Estimated by a model fitted to DFT

Calculations on P213 PdGa(100) on P-62m Pt2Ge(10-10) with ML-predicted r2SCAN+rVV10 yield a W$_{sep}$ of 2.89 J/m2. With ML-predicted r2SCAN+rVV10, we obtain for P4/mmm BaNb4O6(001) on Fd-3m Ti2C(100) a W$_{sep}$ of 3.62 J/m2.